Values estimated by a neural network for real and hypothetical materials.

## Ag4Au2Pd (space group C2/m)
ML-r2SCAN meta-GGA results
ε2^inter(0.75 eV): 25.3